README: all listed values are machine-learned estimates of what the stated method would give and should not be cited as calculations or measurements. Some random noise has been added.

With estimated HSE06, the pairwise binding energy for the Co_i defect in the first coordination shell of Zr occupying one Be site in wurtzite BeO (remark: all defects neutral) is 0.30 eV.
Question: For one Au atom in place of a host Si atom as a nearest neighbour of an extra S atom between lattice sites in orthorhombic Si2N2O, what is the defect binding energy (pair and separate parts all uncharged, positive means bound) in estimated HSE06? Answer: 2.9 eV.
Note on the Ba_Ga substitutional defect adjacent to Ta at an interstitial site in GaN: neutral binding energy (referenced to the two isolated neutral defects, positive if pairing is favoured) with estimated HSE06 is 3.7 eV.
Question: For the Bi-on-N substitution paired with C occupying one Ga site at nearest-neighbour distance in GaN (P63mc), what is the pair binding strength (energy by which the neutral pair lies below its separate neutral constituents) in estimated HSE06? Answer: 2.2 eV.
The estimated HSE06 prediction for the defect-pair binding energy of the La-on-Ce substitution as a nearest neighbour of N occupying one O site in fluorite CeO2 (remark: all defects neutral) is -0.17 eV.
Here the neutral binding energy (referenced to the two isolated neutral defects, positive if pairing is favoured) for the N_i defect and one Ru atom in an interstitial position in adjacent positions in the Y2O3 (Ia-3) lattice is given by estimated HSE06 as 5.1 eV.
When a pair of adjacent defects in BN (P63/mmc) comprising Se substituting for N and the Br-on-N substitution is treated with estimated HSE06, the pairing energy (isolated neutral defects minus neutral pair, positive if bound) is 2.6 eV.
In this work, the complex binding energy (sum of the two neutral formation energies minus that of the neutral pair) for a complex of an adsorbed Li atom and substitutional Pt on the W site at nearest-neighbour separation in monolayer WSe2 at the estimated HSE06 level is 2.4 eV.
The estimated HSE06 functional places the defect-defect binding energy for a single Bi atom replacing C adjacent to As substituting for C in 4H-SiC (remark: all defects neutral) at 0.09 eV.
The value we adopt for the estimated HSE06 binding energy of a single Se atom replacing S directly beside Sn occupying one W site in monolayer WS2 (remark: all defects neutral) is about 0.4 eV.
The estimated HSE06 data give the pair binding energy for a complex of interstitial Mo and the F-on-O substitution at nearest-neighbour separation in bixbyite In2O3 (remark: all defects neutral) as about -0.5 eV.
Next is P at a site normally held by As adjacent to the Al monovacancy in zinc-blende AlAs, where estimated HSE06 puts the complex binding energy (sum of the two neutral formation energies minus that of the neutral pair) at 0.1 eV.
The estimated HSE06 result for the pairwise binding energy of a pair of adjacent defects in SrTiO3 comprising the Cd-on-Sr substitution and Mo at an interstitial site (remark: all defects neutral) is 2.49 eV.
According to estimated HSE06, the binding energy (cost of moving the two defects far apart, all species neutral) for a single Sc interstitial directly beside Nb at a site normally held by Mg in rock-salt MgO equals about 3.59 eV.
The estimated HSE06 functional places the neutral binding energy (referenced to the two isolated neutral defects, positive if pairing is favoured) for the nearest-neighbour pair of the Pt_i defect and substitutional Ba on the Ga site in zinc-blende GaSb at 1.5 eV.
Going by estimated HSE06, the defect-defect binding energy for one Cr atom adsorbed on the sheet as a nearest neighbour of the Se-on-S substitution in monolayer MoS2 (remark: all defects neutral) should be about 0.1 eV.
Our estimated HSE06 estimate of the pair dissociation energy (energy needed to split the neutral pair into isolated neutral defects) for zinc-blende ZnS with a single Zr atom replacing Zn sitting right next to the Te_S substitutional defect is -0.5 eV.
With exchange and correlation described by estimated HSE06, the defect-defect binding energy for the nearest-neighbour configuration of the B interstitial and the Zn monovacancy in zinc-blende ZnS (remark: all defects neutral) is 6.7 eV.
